Estimates, from a fitted model

Columns: ML-estimated electron affinity [eV]; ML-estimated bulk modulus [gigapascals]
P₀.₉₉₅₈Se₀.₀₀₄₂, 4.0, 24.7
Ca3.01Ce0.99Bi3, 3.3, 42.9
CuCs (Pm-3m, #221), 1.8, 8.7
cobalt(III) selenide, 4.6, 91
Zn₁.₇Mo₀.₃N₂, 3.6, 151
MoK₆S₅, 1.8, 20.2
In₀.₅Al₀.₅Sb (F-43m, #216), 3.9, 52
As₁.₆P₆.₄S₈.₁ (C2/c, #15), 3.7, 11.8
GeH₅CBr₃N₂, 3.5, 10.6
SnP₂H₅CCl₃, 3.3, 11.4
RbBr₀.₉₂Cl₀.₀₈, 0.78, 14.5
Mg₃Ag₂Sn₂Te₈, 4.6, 34.3
Ba2Ag4Ge3S10, 3.8, 41.3
HgSn₉K₄As₂P₆, 3.2, 33.6
H5SnSBr3N2, 3.8, 13.6
ZrPrK₃Cl₁₀, 2.8, 18.3